Estimates, from a fitted model

For each compound: ML-estimated elastic modulus [gigapascals]; ML-estimated coefficient of linear thermal expansion [×10⁻⁶ K⁻¹]; ML-estimated Debye temperature θ_D [kelvins]
BiNi$_{5}$: 150, 13.3, 289
Re$_{4}$(P$_{2}$S)$_{3}$: 270, 6.8, 419
Ta$_{4.51}$Ge$_{3.49}$O$_{0.02}$: 260, 8.3, 350
Ta$_{0.33}$Fe$_{0.3015}$V$_{0.0335}$Al$_{0.335}$: 250, 9.1, 403
Er$_{2}$Ni$_{1.78}$Ge$_{0.08}$In$_{0.92}$: 110, 13.6, 255
MnCo$_{2}$: 190, 10.3, 431
CsAg$_{3}$O$_{2}$: 22, 24.9, 133
Al0.93B1.9F0.1: 260, 10.3, 872